Estimates for ideal, clean interfaces

Q: What does estimated r²SCAN+rVV10 give for tetragonal MoSi2 (001)/orthorhombic W2C (010)?
A: The work of separation per unit area is 4.5 J m-2.